{"formula": "crystalline V3HfN4 on amorphous Al2O3 with 7 O/nm² between them", "xc": "ML-r²SCAN", "remark": "a learned potential made the glass", "work per unit area to separate the interface without relaxation [J m⁻²]": 3.2}